Output of a DFT surrogate for real and hypothetical materials:

CuV₂Li₅S₈ in P4̄2m
functional: ML-r2SCAN+rVV10 and r2SCAN
α_h: 1.47

V₃N₅ in Cmcm
functional: ML-r²SCAN
α_h: 0.55

BaCa2Mg6BiTe2P3 in P222
functional: ML-r2SCAN+rVV10 and r2SCAN
α_h: 0.92

BaCaTi₂O₆ in P2₁/m
functional: ML-r²SCAN
α_h: 3.9

Li₁₂Na₃CsSi₄O₁₆ in I4/m
functional: ML-r²SCAN
α_h: 9.1

Bi2Te2S in R3m
functional: ML-r2SCAN+rVV10 and r2SCAN
α_h: 0.66

Zr₂SrF₁₀ in C2/c
functional: ML-r²SCAN
α_h: 23.2

Cs2UO2Br4 in C2/m
functional: ML-r2SCAN+rVV10 and r2SCAN
α_h: 8.7

SiTeS in Cmmm
functional: ML-r2SCAN+rVV10 and r2SCAN
α_h: 0.53

NiAgPO4 in Cmcm
functional: ML-r²SCAN
α_h: 4.4

Ag(NH3)Br in P21/m
functional: ML-r2SCAN+rVV10 and r2SCAN
α_h: 4.9

CaY2Se4 in Pnma
functional: ML-r2SCAN+rVV10 and r2SCAN
α_h: 1.83

AlLiSb₂O₇ in C2
functional: ML-r²SCAN
α_h: 5.0

NiMgF₆ in R3̄
functional: ML-r2SCAN+U
α_h: 5.9

NaBa2IO6 in Fm-3m
functional: ML-r²SCAN
α_h: 6.5

TiMg₃O₅ in P2₁
functional: ML-r²SCAN
α_h: 4.7

Rb₃As₉P₂ in Cm
functional: ML-r2SCAN+rVV10 and r2SCAN
α_h: 1.64

K7Na3LiBr11 in P-1
functional: ML-r2SCAN+rVV10 and r2SCAN
α_h: 10.3

RbCu2TaTe4 in Cmce
functional: ML-r2SCAN+rVV10 and r2SCAN
α_h: 0.62

Ga₂CO in P4̄m2
functional: ML-r²SCAN
α_h: 1.08

CuSc₃SiSe₇ in P6₃
functional: ML-r²SCAN
α_h: 1.15

Ag₃Pr₂CsTe₅ in Cmcm
functional: ML-r²SCAN
α_h: 1.03

Sm₄O₄C₃ in Amm2
functional: ML-r²SCAN
α_h: 2.96

InI₃O₉ in Cc
functional: ML-r²SCAN
α_h: 8.4

IrSbS₄ in C2/m
functional: ML-r2SCAN+rVV10 and r2SCAN
α_h: 0.63

Zn₂Ge₂As₃P in C2
functional: ML-r²SCAN
α_h: 0.093

Cs₃SbTe₄ in Pnma
functional: ML-r2SCAN+rVV10 and r2SCAN
α_h: 3.18

Tl₄S₃ in P2₁/m
functional: ML-r2SCAN+rVV10 and r2SCAN
α_h: 1.38

MgSrSi₂O₆ in C2/c
functional: ML-r²SCAN
α_h: 6.9

BaYAgO3 in Cmcm
functional: ML-r2SCAN+rVV10 and r2SCAN
α_h: 3.8

Zn₂Ge₂AsP₃ in C2
functional: ML-r²SCAN
α_h: 0.122

Tl₃SbO₄ in Imm2
functional: ML-r²SCAN
α_h: 3.6